BaAu2Pb2 (Immm) / ML-r2SCAN / Young's modulus (Y) 40.3 GPa
monoclinic Sc₃RhTe₄ (C2/m) / ML-r²SCAN+rVV10 / Young's modulus (Y) 88 GPa
hexagonal Ta₁₂Ti₆Nb₁₁Ir₂Au₉ (P6̄2m) / ML-r2SCAN / Young's modulus (Y) 197 GPa
monoclinic Pd₃ZnSb (P2₁/m) / ML-r2SCAN / Young's modulus (Y) 79 GPa
ScTiOs2 (Fm-3m) / ML-r2SCAN / Young's modulus (Y) 264 GPa
trigonal CsCa₈Au₂Ge₂B₅Te₂ (P3̄m1) / ML-r²SCAN+rVV10 / Young's modulus (Y) 71 GPa
tetragonal Ca₂PtCu₃Al₄ (P4̄m2) / ML-r2SCAN / Young's modulus (Y) 84 GPa
hexagonal Ho₅CoBi₃ (P6₃/mcm) / ML-r2SCAN / Young's modulus (Y) 82 GPa